Learned estimates of DFT results for materials that may not exist.

ML-r²SCAN predicts that a dilute Au solute in Nb (space group Im-3m) has a solution energy referenced to the solute's elemental chemical potential of -0.66 eV.